LaAlO₃/Ba₀.₅Sr₀.₅Sn₀.₇₅Ge₀.₂₅O₃ (substrate: AgSbO₃(001))
functional: an ML model of a dielectric-dependent hybrid + spin-orbit coupling
remark: this method failed a lab check
hole barrier from LaAlO₃ into Ba₀.₅Sr₀.₅Sn₀.₇₅Ge₀.₂₅O₃: 0.52 eV

SrZrO3/SrSnO3 on SrSnO3(001)
functional: an ML model of a dielectric-dependent hybrid + spin-orbit coupling
remark: this method failed a lab check
hole barrier from SrZrO₃ into SrSnO₃: 0.13 eV

Ba0.5Sr0.5ZrO3/Ba0.5Pb0.5TiO3 on BaSnO3(001)
functional: an ML model of a dielectric-dependent hybrid + spin-orbit coupling
remark: this method failed a lab check
hole barrier from Ba₀.₅Sr₀.₅ZrO₃ into Ba₀.₅Pb₀.₅TiO₃: -1.13 eV

LaY₀.₇₅Al₀.₂₅O₃/SrTiO₃ (substrate: LaGaO₃(001))
functional: an ML model of a dielectric-dependent hybrid + spin-orbit coupling
remark: this method failed a lab check
hole barrier from LaAl₀.₂₅Y₀.₇₅O₃ into SrTiO₃: -0.15 eV

Ca₀.₅Pb₀.₅Zr₀.₂₅Hf₀.₇₅O₃/NaSb₀.₇₅Ta₀.₂₅O₃ (substrate: La₀.₅Bi₀.₅Sc₀.₅Lu₀.₅O₃(001))
functional: an ML model of a dielectric-dependent hybrid + spin-orbit coupling
remark: this method failed a lab check
hole barrier from Ca₀.₅Pb₀.₅Zr₀.₂₅Hf₀.₇₅O₃ into NaTa₀.₂₅Sb₀.₇₅O₃: 1.36 eV

SrSnO₃/KNb₀.₅Ta₀.₅O₃ (substrate: PbTiO₃(001))
functional: an ML model of a dielectric-dependent hybrid + spin-orbit coupling
remark: this method failed a lab check
hole barrier from SrSnO₃ into KTa₀.₅Nb₀.₅O₃: -0.51 eV

SrTi₀.₂₅Sn₀.₇₅O₃/La₀.₅Y₀.₅Al₀.₇₅Ga₀.₂₅O₃ (substrate: BiScO₃(001))
functional: an ML model of a dielectric-dependent hybrid + spin-orbit coupling
remark: this method failed a lab check
hole barrier from SrSn₀.₇₅Ti₀.₂₅O₃ into La₀.₅Y₀.₅Al₀.₇₅Ga₀.₂₅O₃: -0.26 eV

CaSnO₃/BaTi₀.₅Zr₀.₅O₃ (substrate: SrHf₀.₂₅Ti₀.₇₅O₃(001))
functional: an ML model of a dielectric-dependent hybrid + spin-orbit coupling
remark: this method failed a lab check
hole barrier from CaSnO₃ into BaZr₀.₅Ti₀.₅O₃: -0.72 eV

K₀.₅Na₀.₅Nb₀.₇₅Sb₀.₂₅O₃/Ba₀.₅Pb₀.₅Hf₀.₇₅Ti₀.₂₅O₃ (substrate: KNbO₃(001))
functional: an ML model of a dielectric-dependent hybrid + spin-orbit coupling
remark: this method failed a lab check
hole barrier from K₀.₅Na₀.₅Nb₀.₇₅Sb₀.₂₅O₃ into Ba₀.₅Pb₀.₅Hf₀.₇₅Ti₀.₂₅O₃: -0.89 eV

La0.5Bi0.5Sc0.75In0.25O3/Sr0.5Pb0.5TiO3 on PbZr0.5Sn0.5O3(001)
functional: an ML model of a dielectric-dependent hybrid + spin-orbit coupling
remark: this method failed a lab check
hole barrier from La₀.₅Bi₀.₅Sc₀.₇₅In₀.₂₅O₃ into Sr₀.₅Pb₀.₅TiO₃: -0.24 eV

PbHf₀.₇₅Zr₀.₂₅O₃/BaZrO₃ (substrate: LaScO₃(001))
functional: an ML model of a dielectric-dependent hybrid + spin-orbit coupling
remark: this method failed a lab check
hole barrier from PbZr₀.₂₅Hf₀.₇₅O₃ into BaZrO₃: 1.15 eV

LaScO₃/BiLu₀.₅Ga₀.₅O₃ (substrate: Sr₀.₅Pb₀.₅SnO₃(001))
functional: an ML model of a dielectric-dependent hybrid + spin-orbit coupling
remark: this method failed a lab check
hole barrier from LaScO₃ into BiGa₀.₅Lu₀.₅O₃: -0.87 eV

La0.5Bi0.5Al0.25Sc0.75O3/CaZrO3 on Ba0.5Sr0.5Hf0.25Sn0.75O3(001)
functional: an ML model of a dielectric-dependent hybrid + spin-orbit coupling
remark: this method failed a lab check
hole barrier from La₀.₅Bi₀.₅Al₀.₂₅Sc₀.₇₅O₃ into CaZrO₃: 1.07 eV

LaAlO₃/CaTiO₃ (substrate: LaAlO₃(001))
functional: an ML model of a dielectric-dependent hybrid + spin-orbit coupling
remark: this method failed a lab check
hole barrier from LaAlO₃ into CaTiO₃: -0.14 eV

β-Al₁.₂₅In₀.₂₅Ga₀.₅O₃/β-Ga₁.₇₅In₀.₂₅O₃ (substrate: β-Al₀.₅Ga₁.₅O₃(010))
functional: an ML model of a dielectric-dependent hybrid + spin-orbit coupling
remark: this method failed a lab check
hole barrier from β-Al₁.₂₅In₀.₂₅Ga₀.₅O₃ into β-In₀.₂₅Ga₁.₇₅O₃: -0.12 eV

β-Ga₁.₇₅In₀.₂₅O₃/β-Al₀.₂₅In₀.₂₅Ga₁.₅O₃ (substrate: β-In₀.₅Ga₁.₅O₃(2̄01))
functional: an ML model of a dielectric-dependent hybrid + spin-orbit coupling
remark: this method failed a lab check
hole barrier from β-In₀.₂₅Ga₁.₇₅O₃ into β-Al₀.₂₅In₀.₂₅Ga₁.₅O₃: -0.01 eV